At the ML-r2SCAN+rVV10 level, lanthanum(III) iodide [Cmcm] shows a CBM effective mass of 1.21 m₀.
At the ML-r2SCAN level, CuPdTeO6 [C2/c] shows a CBM effective mass of 3.2 m₀.
According to ML-r2SCAN, Mg7ZrAs2O14 [P3] has a CBM effective mass of 0.52 m₀.
According to ML-r2SCAN+rVV10, RbLa2AuSe4 [Cmcm] has a CBM effective mass of 0.83 m₀.
According to ML-r2SCAN+rVV10, AgOF2 [C2] has a CBM effective mass of 10.4 m₀.
At the ML-r2SCAN+U level, ScVNbO6 [P-31c] shows a CBM effective mass of 3.5 m₀.
According to ML-r2SCAN+rVV10, C16H13FO2 [P21] has a CBM effective mass of 7.0 m₀.
According to ML-r2SCAN, Pa2CrO8 [C2/m] has a CBM effective mass of 4.8 m₀.
According to ML-r2SCAN, MgSnMoO6 [P42nm] has a CBM effective mass of 1.10 m₀.
At the ML-r2SCAN level, MgIr2O4 [Pnma] shows a CBM effective mass of 1.15 m₀.
At the ML-r2SCAN+rVV10 level, BiPtSbO6 [P312] shows a CBM effective mass of 0.82 m₀.
At the ML-r2SCAN+rVV10 level, Pb3Mg2Se5 [R-3m] shows a CBM effective mass of 0.263 m₀.
According to ML-r2SCAN, without spin-orbit coupling, over all directions, Rb4Bi3BO8 [R-3] has a CBM effective mass of 1.09 m₀.
According to ML-r2SCAN+rVV10, SrMgSbCl [P63mc] has a CBM effective mass of 0.39 m₀.
At the ML-r2SCAN level, strontium fluorotitanate [R-3] shows a CBM effective mass of 22.8 m₀.
According to ML-r2SCAN, Cu4Ru(NO2)6 [R-3] has a CBM effective mass of 4.3 m₀.
According to ML-r2SCAN+U, Na2BaNiF6 [P21/c] has a CBM effective mass of 27.7 m₀.
According to ML-r2SCAN+rVV10, AgPuH2Cl8 [P-1] has a CBM effective mass of 9.4 m₀.
According to ML-r2SCAN+U, K6Zr3Mn2F25 [C2/m] has a CBM effective mass of 21.8 m₀.
At the ML-r2SCAN level, Lu6Zn2Cd4O15 [Pca21] shows a CBM effective mass of 0.39 m₀.
According to ML-r2SCAN, HfZr2O6 [R-3m] has a CBM effective mass of 1.02 m₀.
According to ML-r2SCAN+U, BaCeZnTcO6 [Fm-3m] has a CBM effective mass of 20.2 m₀.
According to ML-r2SCAN, NaSnTaO5 [C2/c] has a CBM effective mass of 0.51 m₀.
At the ML-r2SCAN level, BiIrO3 [P21/m] shows a CBM effective mass of 0.83 m₀.